Predictions of a model fitted to DFT for materials that may not exist (not simulated directly)

We ran ML-DFT-r2SCAN on TaGaAl₂ (I4/mmm) and found that its compression modulus is 147 GPa. We ran ML-DFT-HSE06 on Zr₈CrMoO₁₆ (R3m) and found that its estimated band gap is 1.34 eV. We ran ML-r²SCAN+rVV10 on amorphous Ti/La-doped ZnO (17 cation % Ti and 6 cation % La) (remark: a learned potential made the glass) and found that its Young's modulus is 92 GPa. When amorphous In11Te44Se34Sb11 is calculated with ML-r²SCAN with HSE06's shift (remark: a learned potential made the glass; this method failed a lab check), the estimated Tauc-plot optical bandgap is 0.72 eV. When cubic magnesium aluminate (110) on top of hexagonal molybdenum diselenide (0001) is calculated with ML-r²SCAN+rVV10 (remark: this method failed a lab check), the interface separation energy is 0.35 J/m^2. When a neutral Zn vacancy defect in Zn₂VO₃(PO₄) (Cm) (Zn-rich) is calculated with ML-DFT-r2SCAN, the formation energy E_f is 6.35 eV. When 1L-GeS/PdBi₂ is calculated with ML-r²SCAN+rVV10 with HSE06 band edges (remark: this method failed a lab check), the n-type SBH is 0.83 eV. We ran ML-r²SCAN+rVV10 on tetragonal NbGa₃(101) on top of hexagonal indium nitride (101̄0) (remark: this method failed a lab check) and found that its interface separation energy is 2.49 J/m^2. When In₂AlNpCl₆ (R3) is calculated with ML-r²SCAN+rVV10, the effective mass (holes) is 26.6 m₀. We ran ML-DFT-r2SCAN on the (011) surface of Sr2Ag3 (Immm) and found that its surface formation energy is 0.59 J/m^2. We ran ML-DFT-r2SCAN on Ba2PO4Tc (Pbcm) and found that its ε(0) is 15.0. We ran ML-r²SCAN+U on Ba₃Mn₅V₁₉O₄₅ (Cmc2₁) and found that its effective mass of electrons is 18.5 m₀.